At the ML-DFT-HSE06 level, Sr$_4$Al$_3$Ga$_3$SO$_{12}$ (space group C2, no. 5) shows an electronic permittivity of 2.94.